ML estimates for known or invented materials

Within ML-r²SCAN+rVV10 with HSE06 band edges, a face-centered cubic Al(110) contact to tetragonal PbTiO3(100), coincidence cell 2 (remark: this method failed a lab check) is found to have an electron Schottky barrier of 0.26 eV.
Within ML-HSE06 + spin-orbit coupling, GaAs0.4375Sb0.5625/ZnSe on GaSb(110) (remark: this method failed a lab check) is found to have an Ev(GaAs0.4375Sb0.5625) - Ev(ZnSe) of 1.10 eV.
the LaIr5–β-Ga2O3(-201) interface was studied in ML-r²SCAN with HSE06 band edges (remark: this method failed a lab check), where its electron Schottky barrier equals 0.25 eV.
Within ML-DFT-HSE06, a (103) slab of Ga1 Mg1 O4 Rh1 (space group Imma, no. 74) (from the bulk band edges) is found to have an IP of 6.01 eV.
Within ML-r²SCAN+rVV10 with HSE06 band edges, a body-centered cubic K(110) contact to α-BaCu2Se2(100) (remark: this method failed a lab check) is found to have an electron Schottky barrier of 0.47 eV.
B8 Br1 H6 N1 O3 (space group P-1, no. 2) was studied in ML-r²SCAN+rVV10, where its predicted electronic band gap equals 4.01 eV.
Al2 Be1 Se4 (space group Pnma, no. 62) (temperature: 300) was studied in ML-r²SCAN+rVV10, where its directionally averaged lattice thermal conductivity κl at room temperature for a monoisotopic composition (Peierls–Boltzmann equation, r2SCAN) equals 7.2 W/m·K.
Ba4 Co9 Ga5 (space group R-3m, no. 166) was studied in ML-DFT-r2SCAN, where its ΔEf equals -0.08 eV per atom.
A (111) slab of Ca1 La2 O4 (space group C2/m, no. 12) was studied in ML-DFT-r2SCAN, where its surface energy per unit area equals 0.69 J m-2.
Within ML-r²SCAN+rVV10, Pt5 W1 (space group Cmmm, no. 65) is found to have a predicted electronic band gap of 0.00 eV.
Within ML-DFT-HSE06, K2 Pd1 S12 Sn5 (space group P4/mbm, no. 127) is found to have a predicted electronic band gap of 2.23 eV.
Within ML-DFT-r2SCAN, the a-SiO2/a-HfO2 interface with B–Sr oxide interlayer (cation ratio 50:50, total cation dose 10.9×10¹⁴ cm⁻²) (remark: a learned potential made the glass; this method failed a lab check; the HfO2 is largely crystalline) is found to have a ΔVth of -0.783 V.
the CoAl(110)/rutile-structured MgF2(100) interface was studied in ML-r²SCAN+rVV10 (remark: this method failed a lab check), where its work of separation (WoS) equals 0.31 J m-2.
CaI2 (calcium iodide) (space group R-3m, no. 166) was studied in ML-r²SCAN+rVV10, where its CBM effective mass equals 0.77 m_0.
Within ML-DFT-r2SCAN, Bi3 Ru8 Sc3 (space group Immm, no. 71) is found to have a bulk modulus of 147 GPa.
Within ML-r²SCAN+rVV10, trigonal Rb2PtC2(10-10)/trigonal SiO2(10-10), coincidence cell 2 (remark: this method failed a lab check) is found to have a work of interfacial separation of 1.14 J m-2.